Estimates, from a fitted model

Columns: ML-estimated bulk modulus B [GPa]; ML-estimated melting point [K]; ML-estimated volume per atom [Å³]; ML-estimated Hill shear modulus [GPa]
Sr2Ga2Mn4O11 is 136 1767 11.6 71
SrTiSi3O9 is 119 1732 12.7 61
Al0.9Ga0.1 is 76 814 16.9 31
CeHfP3 is 99 1793 20 56
Yb3Ni8 is 135 1455 14.1 50
Ta2Ni3Se8 is 35.9 1314 20 24
RbKO is 29.7 905 23 11
CaO6 is 24.5 586 14.1 13
LaPbPd is 77 1445 25 31
Ta2SiIr is 261 2415 15.5 110
Cr2Al5 is 113 1491 14.4 75
NbSb is 132 1944 21 70
Zn(CO)2 is 61 993 12.6 25
NdAs2Ir2 (space group P4/nmm) is 153 1876 17.9 58
Al2Si0.935O2.96F3.04H0.408 (space group Pnma) is 116 1310 10.0 80
Mg0.92Be0.08N2 is 77 1133 12.1 36
Cr2CZn0.2Ru0.8 is 239 1723 10.8 120
Yb3Fe5O12 (space group Ia-3d) is 155 1926 11.7 67
SbTe2Ir2 (space group P63/mmc) is 92 1497 22 41
K3Bi2Br9 is 13.8 778 36 6.8
Ni2O3 is 177 1438 9.3 74
Hf0.92S0.03Se0.97 is 127 2227 19.6 69
Sr2Pb0.99K0.01O4 is 106 1780 15.6 49
Nb3VSe10 is 37.4 1205 23 21